Estimated by a model fitted to DFT

At the estimated r²SCAN+rVV10 level, P4/mmm MnGa(001) on Fm-3m CsF(100) (remark: this method failed a lab check: work of separation) shows a work of separation of 0.2 J/m².
According to estimated r²SCAN+rVV10, the Ti8Se3(20-1) (C2/m)/LiPd(10-10) (P-6m2) interface has a work of separation of 3.8 J/m².
At the estimated r²SCAN+rVV10 level, the MoGe2(001) (Pnma)/PtSi(100) (Pnma) interface shows a work of separation of 3.2 J/m².
According to estimated r²SCAN+rVV10, P6/mmm LaZn5(10-10) on I4/mmm ZrH2(101) has a work of separation of 1.9 J/m².
At the estimated r²SCAN+rVV10 level, Fm-3m Cu(111) on P4/mmm MnPd(110) shows a work of separation of 3 J/m².
According to estimated r²SCAN+rVV10, the Dy(0001) (P63/mmc)/CoGe(100) (C2/m) interface has a work of separation of 3.5 J/m².
At the estimated r²SCAN+rVV10 level, I4/mmm Sr2TiO4(001) on P4/nmm LaCuOSe(102) shows a work of separation of 1 J/m².
At the estimated r²SCAN+rVV10 level, the HfRu(100) (Pm-3m)/HfZrO4(110) (P-1) [baddeleyite (110)] interface (remark: this method failed a lab check: work of separation) shows a work of separation of 2.3 J/m².
At the estimated r²SCAN+rVV10 level, the TlInSe2(100) (I4/mcm)/Ge(111) (Fd-3m) interface shows a work of separation of 1 J/m².
At the estimated r²SCAN+rVV10 level, the HgIn(10-14) (R-3m)/LaRh(001) (Cmcm) interface shows a work of separation of 2.2 J/m².
At the estimated r²SCAN+rVV10 level, a Pt(001)/B-terminated ScB2(11−21) stack (remark: this method has passed no lab check, and failed one on pairs that react) shows a work of separation of 5.1 J/m².
At the estimated r²SCAN+rVV10 level, the LaPb3(110) (Pm-3m)/ZnO2H2(001) (P212121) interface (remark: this method failed a lab check: work of separation) shows a work of separation of 1.1 J/m².
According to estimated r²SCAN+rVV10, the HfB2(11-20) (P6/mmm)/Ni2Si(001) (Pnma) interface has a work of separation of 4.1 J/m².
According to estimated r²SCAN+rVV10, the RuO2(110) (P42/mnm)/PdS(101) (P42/m) interface (remark: this method failed a lab check: work of separation) has a work of separation of 1.4 J/m².
At the estimated r²SCAN+rVV10 level, a Sr(111)/Ti-terminated Ti3AlC2(0001) stack (remark: this method has passed no lab check, and failed one on pairs that react) shows a work of separation of 1.8 J/m².
According to estimated r²SCAN+rVV10, the VN(100) (Fm-3m)/TaB2(10-11) (P6/mmm) interface has a work of separation of 1.8 J/m².
At the estimated r²SCAN+rVV10 level, Immm Ti3B4(001) on Pnma PdGe(101) shows a work of separation of 3.2 J/m².
At the estimated r²SCAN+rVV10 level, the PrHg(111) (Pm-3m)/CdTe(111)A (F-43m) interface (remark: this method failed a lab check: work of separation) shows a work of separation of 1.7 J/m².
At the estimated r²SCAN+rVV10 level, Fm-3m HoS(100) on I-4 ZnIn2Te4(001) (remark: this method failed a lab check: work of separation) shows a work of separation of 0.9 J/m².
According to estimated r²SCAN+rVV10, the YbIn(110) (Pm-3m)/SiSe2(110) (Ibam) interface (remark: this method failed a lab check: work of separation) has a work of separation of 0.7 J/m².
At the estimated r²SCAN+rVV10 level, the MoB(001) (I41/amd)/SnO2(100) (P42/mnm) interface (remark: this method failed a lab check: work of separation) shows a work of separation of 2.5 J/m².
According to estimated r²SCAN+rVV10, the CrO2(100) (P42/mnm)/Mo2GaC(0001) (P63/mmc) interface has a work of separation of 3.4 J/m².
According to estimated r²SCAN+rVV10, the Ra(110) (Im-3m)/CaBr2(010) (Pnnm) interface (remark: this method failed a lab check: work of separation) has a work of separation of 0.3 J/m².
At the estimated r²SCAN+rVV10 level, the Fe2O3(0001) (R-3c)/Ca2Si(100) (Pnma) interface shows a work of separation of 3.2 J/m².
At the estimated r²SCAN+rVV10 level, the Rb3AuO(100) (Pm-3m)/K2HgO2(001) (I4/mmm) interface shows a work of separation of 0.4 J/m².
At the estimated r²SCAN+rVV10 level, the PdSb2(100) (Pa-3)/Re(10-10) (P63/mmc) interface shows a work of separation of 2.7 J/m².
At the estimated r²SCAN+rVV10 level, the Pt(100) (Fm-3m)/Ba2CaWO6(001) (I4/m) interface (remark: this method failed a lab check: work of separation) shows a work of separation of 1.6 J/m².
According to estimated r²SCAN+rVV10, Ti(0001) on LaGaO3(120) (orthorhombic perovskite structure) (remark: this method failed a lab check: a work of adhesion's change between two substrates) has a work of separation of 3.3 J/m².
At the estimated r²SCAN+rVV10 level, the BaNb4O6(001) (P4/mmm)/Pt2Si(100) (I4/mmm) interface shows a work of separation of 1.3 J/m².
According to estimated r²SCAN+rVV10, Pm-3n Mo3Si(110) on Fm-3m LiBr(100) (remark: this method failed a lab check: work of separation) has a work of separation of 0.8 J/m².
According to estimated r²SCAN+rVV10, Fm-3m InTe(100) on I4/mmm Ba2ZrO4(001) (remark: this method failed a lab check: work of separation) has a work of separation of 0.7 J/m².
According to estimated r²SCAN+rVV10, the ZnIn2Se4(001) (I-4)/AlGaAs2(001) (P-4m2) [zincblende (100)] interface has a work of separation of 1.7 J/m².